Estimates for ideal, clean interfaces

| crystal | method | work of separation per unit area [J m-2] |
|---|---|---|
| hexagonal Re(0001) on CsCl-type YbIn(111) | surrogate r2SCAN+rVV10 | 2.88 |